{"compound": "Si0.86Al0.14O1.175N0.503 glass", "method": "ML-HSE06", "remark": "a learned potential made the glass", "estimated electronic gap counting tail states [eV]": 4.86}
{"compound": "Sr0.59Si0.32Ta0.09O1.169N0.19 glass", "method": "ML-HSE06", "remark": "a learned potential made the glass", "estimated electronic gap counting tail states [eV]": 4.12}
{"compound": "amorphous Si68Sc32 oxide", "method": "ML-r²SCAN", "remark": "a learned potential made the glass", "estimated electronic gap counting tail states [eV]": 4.32}
{"compound": "(SiO2)0.69(SrO)0.31 glass", "method": "ML-r²SCAN", "remark": "a learned potential made the glass", "estimated electronic gap counting tail states [eV]": 4.31}
{"compound": "GeO1.687N0.209 glass", "method": "ML-HSE06", "remark": "a learned potential made the glass", "estimated electronic gap counting tail states [eV]": 3.90}
{"compound": "Ge33Sb6Se61 glass (at.%)", "method": "ML-r2SCAN+D3", "remark": "a learned potential made the glass", "estimated electronic gap not counting tail states [eV]": 1.61}
{"compound": "amorphous Si67Ta33 oxide", "method": "ML-HSE06", "remark": "a learned potential made the glass", "estimated electronic gap counting tail states [eV]": 5.29}
{"compound": "amorphous Al81Si19 oxide", "method": "ML-r²SCAN", "remark": "a learned potential made the glass", "estimated electronic gap counting tail states [eV]": 4.27}
{"compound": "Te24S76 glass (at.%)", "method": "ML-HSE06", "remark": "a learned potential made the glass", "estimated electronic gap not counting tail states [eV]": 2.08}
{"compound": "amorphous Se57Sc31La12 oxynitride with 20% N", "method": "ML-HSE06", "remark": "a learned potential made the glass", "estimated electronic gap counting tail states [eV]": 3.82}
{"compound": "amorphous Sb57Si8S18Se17", "method": "ML-r2SCAN+D3", "remark": "a learned potential made the glass", "estimated electronic gap not counting tail states [eV]": 1.22}
{"compound": "Ge15As25Se4S56 glass (at.%)", "method": "ML-HSE06", "remark": "a learned potential made the glass", "estimated electronic gap not counting tail states [eV]": 2.81}